## BaVO(AsO4) [P1]
ML-r²SCAN+U and HSE06 results
static dielectric constant κ: 12.9

## Eu2Zn3AlGe4 (europium zinc aluminum germanide) [Pmm2, No. 25]
ML-DFT (r2SCAN) results
ΔE_f: -0.43 eV per atom

## Ca8N4Se [F-43m, No. 216], at 300 K
ML-DFT (r2SCAN) results
phonon thermal conductivity of the isotopically pure crystal: 2.91 W m-1 K-1

## MgTiO3 [R3c]
ML-DFT (r2SCAN) results
B_0: 178 GPa

## ZrGa/F-terminated diamond(111)
ML-DFT (r2SCAN) results
γ_int: -4.37 J/m2

## amorphous La32.5Zr9.2O40.8N17.5
ML-r²SCAN with HSE06's shift results
remark: a learned potential made the glass; this method failed a lab check
predicted Tauc band gap: 3.09 eV

## Mg2ZrO4 (magnesium zirconium oxide) [Pnma, No. 62], substitutional Al impurity at the Zr site (AlZr), in the growth that favours it most
ML-r²SCAN with HSE06 band edges results
remark: further charges may be stable
formation energy with the Fermi level at midgap: 0.85 eV

## 1L arsenene in contact with Sn(100)
ML-r²SCAN+rVV10 results
energy per unit area to separate the interface into unrelaxed slabs: 0.40 J/m2

## Ti3AlO (titanium aluminum oxide) [Cmcm, No. 63]
ML-r²SCAN+rVV10 results
B_0: 160 GPa

## P21/m HfS3(001) on I-42d AgAlS2(101)
ML-r²SCAN+rVV10 with HSE06 band edges results
valence-band offset (film minus the substrate): -0.55 eV

## amorphous In18.6Sn8.4Zr6.9Ge2.6O63.6
ML-r²SCAN+rVV10 results
remark: a learned potential made the glass
ΔE_f: -2.15 eV per atom

## Ir2Cr2C3 (iridium chromium carbide) [C2/m, No. 12], (15-1) surface
ML-DFT (r2SCAN) results
electron work function: 4.78 eV

## Sr2NiCu intermetallic [R3m, No. 160]
ML-DFT (r2SCAN) results
resistivity ρ at 300 K: 12.7 μΩ cm

## FeBa2Pd2 [I4/mmm], (001) surface
ML-DFT (r2SCAN) results
electron work function: 2.14 eV

## Hf2SnSb4Mo2 [P-3m1], (01-11) surface
ML-DFT (r2SCAN) results
electron work function: 4.38 eV

## Cu2CdSn3S8 (copper cadmium tin sulfide) [R-3m, No. 166]
ML-r²SCAN+rVV10, without spin-orbit coupling, over all directions results
CBM effective mass: 0.231 m_0